Estimated by a model fitted to DFT

Within ML-predicted HSE06, the V_O defect adjacent to substitutional Cu on the Hf site in monoclinic HfO2 (P21/c) is found to have a complex binding energy with E_F at the host's own trapped hole's level of 0.79 eV.
A nearest-neighbor pair of a H_i interstitial and an As_Al substitution in θ-Al2O3 was studied in estimated HSE06 (remark: shallow levels aren't counted), where its energy of the +1/-1 transition above the valence band top equals 4.38 eV.
Within ML-estimated r2SCAN, Ca_Si with a neighbouring V_Si in the +2 charge state in 3C-SiC is found to have a migration enthalpy of 5.45 eV.
Within estimated HSE06, W substituting for Ge and one O atom in place of a host Ge atom on neighbouring sites in germanium (remark: shallow levels aren't counted) is found to have a (0/-1) level measured from the valence band maximum of 0.7 eV.
A complex of Ti substituting for Zr and the In_Zr substitutional defect at nearest-neighbour separation in monoclinic ZrO2 was studied in ML-estimated HSE06, where its complex binding energy for total charge -2 equals -0.13 eV.
Within surrogate HSE06, a complex of Cd substituting for Ca and Li at a Ca site in α-CaF2 (remark: shallow levels aren't counted) is found to have an energy of the 0/-1 transition above the valence band top of 1.69 eV.
Within estimated HSE06, the C_O-Sc_Ce complex in ceria (CeO2) (remark: shallow levels aren't counted) is found to have a ε(+3/+1) − E_V of 2.45 eV.
A complex of a F atom occupying a N site and substitutional S on the N sublattice in wurtzite GaN (P63mc) was studied in ML-predicted HSE06, where its binding energy when E_F lies at the conduction band's bottom equals 0.69 eV.